Estimates for ideal, clean interfaces

With ML-r2SCAN+rVV10, we obtain for PbTi3O7(001) [P21/m] on a RbNdO2(0001) [R-3m] substrate a work of separation (WoS) of 1 J/m^2.

With ML-r2SCAN+rVV10, we obtain for Pt3Si(110) [C2/m] on a Ti2O(10-10) [P-3m1] substrate a work of separation (WoS) of 5.31 J/m^2.

With ML-r2SCAN+rVV10, we obtain for FeAl3Si2(001) [Pbcn] on a Ni3Se2(01-12) [R32] substrate a work of separation (WoS) of 2.18 J/m^2.

With ML-r2SCAN+rVV10, we obtain for BaMg2As2(0001) [P-3m1] on a Se(10-10) [P3121] substrate a work of separation (WoS) of 0.57 J/m^2.

Calculations on ZrC(100) [Fm-3m] on a NdHg(111) [Pm-3m] substrate with ML-r2SCAN+rVV10 yield a work of separation (WoS) of 1.75 J/m^2.

Calculations on Y3Ge4(001) [Cmcm] on a LaCuO3(10-14) [R-3c] substrate with ML-r2SCAN+rVV10 yield a work of separation (WoS) of 3.37 J/m^2.

Calculations on Pm-3m YAg(111) on Fm-3m Al(111) with ML-r2SCAN+rVV10 yield a work of separation (WoS) of 2.19 J/m^2.

Calculations on Au(110) [Fm-3m] on a Ga2O3(100) [C2/m] substrate with ML-r2SCAN+rVV10 (remark: this method failed a lab check: work of separation) yield a work of separation (WoS) of 0.75 J/m^2.

With ML-r2SCAN+rVV10, we obtain for Co(10-11) [P63/mmc] on a Ca2AsI(10-14) [R-3m] substrate (remark: this method failed a lab check: work of separation) a work of separation (WoS) of 1.5 J/m^2.

With ML-r2SCAN+rVV10, we obtain for RuAs2(010) [Pnnm] on an AlN(0001)A [P63mc] substrate a work of separation (WoS) of 2.37 J/m^2.

With ML-r2SCAN+rVV10, we obtain for HfSi2(010) [Cmcm] on a MoN(10-10) [P63mc] substrate a work of separation (WoS) of 3.38 J/m^2.

Calculations on MoSi2(110) [I4/mmm] on a Ni(100) [Fm-3m] substrate with ML-r2SCAN+rVV10 yield a work of separation (WoS) of 4.54 J/m^2.